Estimated by a model fitted to DFT

surrogate HSE06 run on monoclinic HfO2, nearest-neighbour pair of a single Co interstitial and the W_Hf substitutional defect (remark: shallow levels aren't counted) finished: ε(-1/-2) referenced to the valence band edge = 5.15 eV